Surrogate-model predictions

- Bi₂Ru₂O₇(100) [Fd3̄m]/CdSe(112̄0) [P6₃mc] stack: surrogate r2SCAN+rVV10 (remark: this method failed a lab check: work of separation) work of separation W_sep 0.97 J/m²
- W₅Si₃(110) [I4/mcm]/RbTbSe₂(101̄1) [R3̄m] stack: surrogate r2SCAN+rVV10 (remark: this method failed a lab check: work of separation) work of separation W_sep 1.15 J/m²
- Pt₃Te₄(0001) [R3̄m]/ZnSe(110) [F4̄3m] stack: surrogate r2SCAN+rVV10 (remark: this method failed a lab check: work of separation) work of separation W_sep 0.28 J/m²
- Zr₃Te(110) [I4̄]/AlP(100) [F4̄3m] stack: surrogate r2SCAN+rVV10 (remark: this method failed a lab check: work of separation) work of separation W_sep 3.45 J/m²
- Cu₃TaS₄(100) [P4̄3m]/SnO(001) [P4/nmm] stack: surrogate r2SCAN+rVV10 work of separation W_sep 0.73 J/m²
- Nb₃Sn(110) [Pm3̄n]/RbAlF₄(001) [P4/mbm] stack: surrogate r2SCAN+rVV10 (remark: this method failed a lab check: work of separation) work of separation W_sep 0.21 J/m²
- YZn(100) [Pm3̄m]/IrO₂(110) [P4₂/mnm] stack: surrogate r2SCAN+rVV10 work of separation W_sep 5.66 J/m²
- Mo(100) [Im3̄m]/Bi₂Ir₂O₇(100) [Fd3̄m] stack: surrogate r2SCAN+rVV10 work of separation W_sep 3.94 J/m²
- F-43m AgI(110) on P-4m2 HgCdTe2(100) [zincblende (110)]: surrogate r2SCAN+rVV10 work of separation W_sep 0.56 J/m²
- Pm-3m NiAl(111) on Fddd Ag2SeO4(001): surrogate r2SCAN+rVV10 (remark: this method failed a lab check: work of separation) work of separation W_sep 2.93 J/m²
- Pm-3m YbHg(110) on I4/mcm Co2B(110): surrogate r2SCAN+rVV10 work of separation W_sep 3.19 J/m²
- Nb₂B₃(010) [Cmcm]/GaN(110) [F4̄3m] stack: surrogate r2SCAN+rVV10 (remark: this method failed a lab check: work of separation) work of separation W_sep 3.44 J/m²
- TiSb₂(110) [I4/mcm]/ScPt₃(111) [Pm3̄m] stack: surrogate r2SCAN+rVV10 work of separation W_sep 3.09 J/m²
- CuS(0001) [P6₃/mmc]/Y₄C₅(010) [Pbam] stack: surrogate r2SCAN+rVV10 work of separation W_sep 3.96 J/m²
- Cu₂GeTe₃(101) [Imm2]/LaPb₃(111) [Pm3̄m] stack: surrogate r2SCAN+rVV10 work of separation W_sep 1.18 J/m²
- Ti₂Se(010) [Pnnm]/NbAs(101) [I4₁md] stack: surrogate r2SCAN+rVV10 work of separation W_sep 3.45 J/m²
- SrMg(110) [Pm3̄m]/V₂GaC(101̄0) [P6₃/mmc] stack: surrogate r2SCAN+rVV10 work of separation W_sep 1.57 J/m²
- Pm-3m TbMg(100) on Pm-3m CsPbCl3(110): surrogate r2SCAN+rVV10 (remark: this method failed a lab check: work of separation) work of separation W_sep 2.13 J/m²
- TiB(101) [Pnma]/Zr(0001) [P6₃/mmc] stack: surrogate r2SCAN+rVV10 work of separation W_sep 4.66 J/m²
- Cu₃Au(111) on top of OsO₂(101): surrogate r2SCAN+rVV10 (remark: this method has passed no lab check, and failed one on pairs that react) work of separation W_sep 1.93 J/m²
- V₅Si₃(100) [I4/mcm]/HoTe(100) [Fm3̄m] stack: surrogate r2SCAN+rVV10 work of separation W_sep 2.16 J/m²
- WSi₂(001) [I4/mmm]/PbSe(110) [Fm3̄m] stack: surrogate r2SCAN+rVV10 (remark: this method failed a lab check: work of separation) work of separation W_sep 1.3 J/m²
- Au(111) [Fm3̄m]/Li₃PO₄(100) [Pnma] stack: surrogate r2SCAN+rVV10 (remark: this method failed a lab check: work of separation) work of separation W_sep 0.56 J/m²
- TiTc(100) [Pm3̄m]/PdSb₂(111) [Pa3̄] stack: surrogate r2SCAN+rVV10 work of separation W_sep 3.28 J/m²
- Ag₂F(011̄1) [P3̄m1]/AgAlSe₂(101) [I4̄2d] stack: surrogate r2SCAN+rVV10 (remark: this method failed a lab check: work of separation) work of separation W_sep 1.46 J/m²
- Bi₄O₇(010) [P1̄]/TlInS₂(0001) [P6₃/mmc] stack: surrogate r2SCAN+rVV10 work of separation W_sep 1.02 J/m²
- Pm-3m SrTl(110) on I4mm BaSrTi2O6(110) [perovskite (100)]: surrogate r2SCAN+rVV10 (remark: this method failed a lab check: work of separation) work of separation W_sep 1.69 J/m²
- HoS(100) [Fm3̄m]/TiSe(101̄0) [P6₃/mmc] stack: surrogate r2SCAN+rVV10 work of separation W_sep 0.82 J/m²
- NdMg₂(100) [Fd3̄m]/LaS(100) [Fm3̄m] stack: surrogate r2SCAN+rVV10 work of separation W_sep 1.26 J/m²
- Zr(0001) on TaN(10−11) (ε-TaN structure): surrogate r2SCAN+rVV10 (remark: this method has passed no lab check, and failed one on pairs that react) work of separation W_sep 4.38 J/m²
- Ni₃C(101̄4) [R3̄c]/Sr₄As₂O(001) [I4/mmm] stack: surrogate r2SCAN+rVV10 (remark: this method failed a lab check: work of separation) work of separation W_sep 1.8 J/m²
- LiZn(111) [Fd3̄m]/ZnAs(001) [Pbca] stack: surrogate r2SCAN+rVV10 (remark: this method failed a lab check: work of separation) work of separation W_sep 1.31 J/m²